Values estimated by a neural network for real and hypothetical materials.

| Compound | Symmetry | System | Functional | Remark | Result |
|---|---|---|---|---|---|
| RbAg2SbS4 | P3221 | (01-11) surface | ML-r2SCAN+rVV10 | - | ionization potential (IP) 5.02 eV |
| Sr0.5Pb0.5TiO3/Ba0.5Sr0.5ZrO3 heterojunction grown on LaScO3(001) | - | - | an ML model of a dielectric-dependent hybrid + spin-orbit coupling | this method failed a lab check | conduction band step from Sr0.5Pb0.5TiO3 to Ba0.5Sr0.5ZrO3 1.57 eV |
| LaRuMn | Pnma | - | ML-DFT (r2SCAN) | - | room-temperature resistivity 118 μΩ cm |
| RbLi2SbSe4 | I-42m | - | ML-r2SCAN+rVV10 | - | mh* 1.42 m_0 |